None of the values below was calculated or measured; each is a machine-learned estimate of what the named method would yield. Some random noise has been added.

In the case of the Pt/SiGe(110) heterointerface hosting the B_i defect (remark: an idealized interface), the interface segregation energy from ML-predicted r2SCAN is -2.42 eV.
Next is the nearest-neighbour pair of the Co_Ge substitutional defect and the Ru_i defect in SiGe, ordered as zinc blende (the real alloy is random), where ML-predicted HSE06 puts the pairing energy (isolated neutral defects minus neutral pair, positive if bound) at about 1.6 eV.
[ML-predicted r2SCAN+rVV10] The relaxed work of separation (cost per unit area of detaching the film, with the impurity on the more favourable face) for the TiAl(101)/baddeleyite-type HfO2(-111) boundary decorated with 6.9e14 atoms/cm² of Cl (remark: this method failed a lab check: a work of adhesion's change between two substrates) is 0.5 J/m².
This section concerns SiGe, ordered as zinc blende (the real alloy is random) containing Ga occupying one Ge site and Pd substituting for Ge as nearest neighbours, whose defect binding energy (pair and separate parts all uncharged, positive means bound) in ML-predicted HSE06 is 0.4 eV.
Modelling the nearest-neighbour configuration of one Ca atom in place of a host Sc atom and a vacancy left by a missing O atom in bixbyite Sc2O3 with ML-predicted HSE06, one finds that the binding energy (cost of moving the two defects far apart, all species neutral) is 4.6 eV.
For the defect-pair binding energy of Br substituting for O and the Br-on-O substitution on neighbouring sites in Al2O3 (C2/m) (remark: all defects neutral), ML-predicted HSE06 yields -2.0 eV.
In ML-predicted r2SCAN, the best-site segregation energy (interface minus semiconductor interior) associated with substitutional N on the Si site at the Ti3Rh5 (relaxed from COD 1523696)/Si(111) interface (remark: an idealized interface) is -2.1 eV.
Entry for SiC (F-43m) with one Ni atom in an interstitial position sitting right next to one Ta atom in an interstitial position: ML-predicted HSE06 pair binding energy (neutral charge states, negative if unbound) = 1.6 eV.
For a single Li interstitial paired with the Sr-on-Si substitution at nearest-neighbour distance in SiGe, ordered as zinc blende (the real alloy is random), the pair dissociation energy (energy needed to split the neutral pair into isolated neutral defects) expected from ML-predicted HSE06 is 2.1 eV.
